In place of calculations or measurements, all entries below give a machine-learned model's estimate of what the named method would yield. Some random noise has been added.

For the binding energy of the complex (energy cost of separating the pair) for neutral defects of Se on O's site next to interstitial Ni in HfSiO4 (I41/amd), surrogate DFT-HSE06 yields 0.72 eV.
The short answer is that the surrogate DFT-r2SCAN work of adhesion (energy per area to part the interface into relaxed surfaces, leaving the impurity where the energy is lower) for the interface between Co(0001) and Al-terminated γ-LiAlO2-structured LiAlO2(101) containing a sheet density of 4.8e14 aluminum atoms per cm² (remark: not checked against measurements) is 2.2 J/m^2.
For the Sb(0001)/TiSi2(111) (C54 type) stack with a sheet density of 6.2e14 oxygen atoms per cm² between the layers (remark: not checked against measurements), the surrogate DFT-r2SCAN film-substrate work of separation (including relaxation, with the impurity remaining on the surface where it is more stable) is 0.2 J/m^2.
For the defect-defect binding energy for the first-neighbour pair formed by the silver adatom and scandium substituting for Mo in single-layer MoSe2 (remark: all defects neutral), the surrogate DFT-HSE06 value is about 1.9 eV.
The surrogate r2SCAN+rVV10 relaxed adhesion energy (work per area to split the interface, minimized over which surface keeps the impurity) for the Pt(001)/antifluorite-structured Li2O(110) interface with chlorine impurities at 7.9e14 cm⁻² (remark: this method failed a lab check: a work of adhesion's change between two substrates) is 0.8 J/m^2.
What does surrogate DFT-r2SCAN give for the interface segregation energy (lowest-energy interface site minus semiconductor bulk site) of the ruthenium interstitial at the junction of ErAu and Si(111) (remark: an idealized interface)? -1.0 eV.
For reference, the surrogate DFT-r2SCAN relaxed work of separation (cost per unit area of detaching the film, with the impurity on the more favourable face) for the Ca(111)/Al-terminated 211 MAX-structured Ti2AlC(0001) stack with 7.2 atoms of carbon per square nanometre between the layers (remark: not checked against measurements) is 1.4 J/m^2.
The predicted pair binding energy (energy released on pairing) for neutral pair from neutral constituents for the silver-oxygen pair (Ag_{Sn}–Oᵢ) in α-tin(II) oxide (P4/nmm), using surrogate DFT-HSE06, is 0.1 eV.
For reference, the surrogate DFT-r2SCAN segregation energy (best interface site versus semiconductor bulk, negative values favour pile-up) for the Zn_Ge substitutional defect at the Ge(111) face beneath a layer of NiSi (remark: an idealized interface) is -0.8 eV.
The entry for a film of Bi(0001) on ZrO2(101) (tetragonal zirconia type) with a sheet density of 9.5e14 boron atoms per cm² at the interface (remark: not checked against measurements) records the surrogate DFT-r2SCAN relaxed work of separation (impurity left on the energetically preferred surface) as 0.7 J/m^2.
The surrogate DFT-HSE06 value of the binding energy E$_{b}$ (> 0 is attractive) for neutral defects for a vanadium atom occupying a tungsten lattice site adjacent to a boron interstitial defect in 2H-Se$_{2}$W is 1.73 eV.
The surrogate DFT-r2SCAN data give the dopant segregation energy (best interface site relative to the semiconductor interior, negative if the interface is preferred) for Bi (arsenic type) on Si(001) with niobium at an interstitial site at the interface (remark: an idealized interface) as about -0.49 eV.
Applied to the Re(0001)/monoclinic tungsten trioxide-structured WO3(010) interface with a sheet density of 9.0e14 fluorine atoms per cm² (remark: not checked against measurements), surrogate DFT-r2SCAN gives the impurity-modified work of separation as 1.19 J/m^2.
